None of the values below was calculated or measured; each is a machine-learned estimate of what the named method would yield. Some random noise has been added.

This section concerns a pair made of an Y substitutional and interstitial Al in Si, whose pair binding energy (neutral defects, energy released on pairing) in ML-estimated HSE is about 2.3 eV.
For a system consisting of substitutional In on the Si site at an interface site in the Er₅Si₃/SiGe(001) stack (remark: an idealized interface), the ML-estimated r²SCAN bulk-to-interface segregation energy is -1.01 eV.
Our ML-estimated r²SCAN estimate of the interfacial segregation energy for one Ru atom in an interstitial position at the interface that germanium(001) forms with palladium monogermanide (remark: an idealized interface) is -2.27 eV.
Q: What is the ML-estimated HSE binding energy for neutral defects (> 0 is attractive) for a complex of a Te-for-O substitution and an Ag interstitial in alpha-quartz SiO₂ (P3₂21)? A: -0.1 eV.
Turning to a vacancy of O next to Ag on Y's site in cubic Y2O3 (Ia-3), the ML-estimated HSE binding energy E$_{b}$ (neutral pair from neutral constituents, > 0 is attractive) amounts to 6.88 eV.
